Approximate values from a learned model for possibly hypothetical materials (not first-principles results).

Al<sub>0.4375</sub>Ga<sub>0.5625</sub>As/Al<sub>0.9375</sub>Ga<sub>0.0625</sub>As<sub>0.0625</sub>Sb<sub>0.9375</sub> heterojunction, strained to GaSb (001) by ML-HSE06 + SOC (remark: this method failed a lab check) => valence band lineup (Al<sub>0.4375</sub>Ga<sub>0.5625</sub>As measured from Al<sub>0.9375</sub>Ga<sub>0.0625</sub>As<sub>0.0625</sub>Sb<sub>0.9375</sub>) -0.1 eV
GaAs/ZnSe0.8125Te0.1875 on In0.375Al0.625As(001) by ML-HSE06 + SOC (remark: this method failed a lab check) => valence band lineup (GaAs measured from ZnSe<sub>0.8125</sub>Te<sub>0.1875</sub>) 0.7 eV
Si0.9375Sn0.0625/Al0.0625Ga0.9375As on Si(001) by ML-HSE06 + SOC (remark: this method failed a lab check) => valence band lineup (Si<sub>0.9375</sub>Sn<sub>0.0625</sub> measured from Al<sub>0.0625</sub>Ga<sub>0.9375</sub>As) -0.2 eV
In<sub>0.3125</sub>Ga<sub>0.6875</sub>As/Al<sub>0.0625</sub>Ga<sub>0.9375</sub>As<sub>0.1875</sub>P<sub>0.8125</sub> heterojunction, strained to Ge (110) by ML-HSE06 + SOC (remark: this method failed a lab check) => valence band lineup (In<sub>0.3125</sub>Ga<sub>0.6875</sub>As measured from Al<sub>0.0625</sub>Ga<sub>0.9375</sub>As<sub>0.1875</sub>P<sub>0.8125</sub>) 0.5 eV
Sn<sub>0.625</sub>Ge<sub>0.375</sub>/Ge heterojunction, strained to Ge (110) by ML-HSE06 + SOC (remark: this method failed a lab check) => valence band lineup (Sn<sub>0.625</sub>Ge<sub>0.375</sub> measured from Ge) 0.6 eV
In<sub>0.5</sub>Ga<sub>0.5</sub>Sb/InP<sub>0.625</sub>Sb<sub>0.375</sub> heterojunction, strained to GaSb (001) by ML-HSE06 + SOC (remark: this method failed a lab check) => valence band lineup (In<sub>0.5</sub>Ga<sub>0.5</sub>Sb measured from InP<sub>0.625</sub>Sb<sub>0.375</sub>) 0.6 eV
Hg<sub>0.1875</sub>Cd<sub>0.8125</sub>S<sub>0.875</sub>Te<sub>0.125</sub>/ZnSe<sub>0.5</sub>Te<sub>0.5</sub> heterojunction, strained to AlSb (110) by ML-HSE06 + SOC (remark: this method failed a lab check) => valence band lineup (Hg<sub>0.1875</sub>Cd<sub>0.8125</sub>S<sub>0.875</sub>Te<sub>0.125</sub> measured from ZnSe<sub>0.5</sub>Te<sub>0.5</sub>) -0.5 eV
In<sub>0.375</sub>Al<sub>0.625</sub>As/In<sub>0.125</sub>Ga<sub>0.875</sub>As<sub>0.5</sub>P<sub>0.5</sub> heterojunction, strained to Al<sub>0.5625</sub>Ga<sub>0.4375</sub>As<sub>0.25</sub>Sb<sub>0.75</sub> (001) by ML-HSE06 + SOC (remark: this method failed a lab check) => valence band lineup (In<sub>0.375</sub>Al<sub>0.625</sub>As measured from In<sub>0.125</sub>Ga<sub>0.875</sub>As<sub>0.5</sub>P<sub>0.5</sub>) -0.3 eV
InAs/In<sub>0.375</sub>Al<sub>0.3125</sub>Ga<sub>0.3125</sub>Sb heterojunction, strained to GaSb (001) by ML-HSE06 + SOC (remark: this method failed a lab check) => valence band lineup (InAs measured from In<sub>0.375</sub>Al<sub>0.3125</sub>Ga<sub>0.3125</sub>Sb) -0.6 eV
GaAs<sub>0.375</sub>P<sub>0.625</sub>/GaAs<sub>0.3125</sub>P<sub>0.6875</sub> heterojunction, strained to AlAs<sub>0.375</sub>P<sub>0.625</sub> (001) by ML-HSE06 + SOC (remark: this method failed a lab check) => valence band lineup (GaAs<sub>0.375</sub>P<sub>0.625</sub> measured from GaAs<sub>0.3125</sub>P<sub>0.6875</sub>) 0.0 eV
Al0.5625Ga0.4375P/In0.125Ga0.875P on AlAs0.0625P0.9375(001) by ML-HSE06 + SOC (remark: this method failed a lab check) => valence band lineup (Al<sub>0.5625</sub>Ga<sub>0.4375</sub>P measured from In<sub>0.125</sub>Ga<sub>0.875</sub>P) -0.4 eV
Ge/In<sub>0.625</sub>Al<sub>0.25</sub>Ga<sub>0.125</sub>As<sub>0.5</sub>P<sub>0.5</sub> heterojunction, strained to InP (001) by ML-HSE06 + SOC (remark: this method failed a lab check) => valence band lineup (Ge measured from In<sub>0.625</sub>Al<sub>0.25</sub>Ga<sub>0.125</sub>As<sub>0.5</sub>P<sub>0.5</sub>) 0.9 eV
In<sub>0.1875</sub>Al<sub>0.3125</sub>Ga<sub>0.5</sub>Sb/InAs heterojunction, strained to GaSb (001) by ML-HSE06 + SOC (remark: this method failed a lab check) => valence band lineup (In<sub>0.1875</sub>Al<sub>0.3125</sub>Ga<sub>0.5</sub>Sb measured from InAs) 0.5 eV
Hg<sub>0.6875</sub>Cd<sub>0.3125</sub>Te/Cd<sub>0.3125</sub>Mg<sub>0.6875</sub>Te heterojunction, strained to MgSe<sub>0.25</sub>Te<sub>0.75</sub> (110) by ML-HSE06 + SOC (remark: this method failed a lab check) => valence band lineup (Hg<sub>0.6875</sub>Cd<sub>0.3125</sub>Te measured from Cd<sub>0.3125</sub>Mg<sub>0.6875</sub>Te) 0.9 eV
ZnO/In<sub>0.125</sub>Al<sub>0.875</sub>N heterojunction, strained to Al<sub>0.6875</sub>Ga<sub>0.3125</sub>N (10−10) by ML-HSE06 + SOC (remark: this method failed a lab check) => valence band lineup (ZnO measured from In<sub>0.125</sub>Al<sub>0.875</sub>N) 0.6 eV
GaAs/In<sub>0.5625</sub>Ga<sub>0.4375</sub>As<sub>0.875</sub>P<sub>0.125</sub> heterojunction, strained to Ge (110) by ML-HSE06 + SOC (remark: this method failed a lab check) => valence band lineup (GaAs measured from In<sub>0.5625</sub>Ga<sub>0.4375</sub>As<sub>0.875</sub>P<sub>0.125</sub>) -0.2 eV